Estimates for ideal, clean interfaces

Q: What does ML-predicted r²SCAN+rVV10 give for P63/mmc Ru(10-11) on Pnma LaGaO3(110) (remark: this method failed a lab check: work of separation)?
A: The work of separation is 1.73 J/m2.

Q: What does ML-predicted r²SCAN+rVV10 give for the cubic tantalum nitride (100)/monoclinic Ag2SiS3(001) interface (remark: this method failed a lab check: work of separation)?
A: The work of separation is 0.81 J/m2.